Surrogate-model predictions for possibly hypothetical materials

crystal	symmetry	theory	interband ε2 (1 eV)
NbCoRh2	P4/mmm, no. 123	ML-r²SCAN	29
La5InCuSbTe6	I4/mmm	ML-r2SCAN+rVV10	6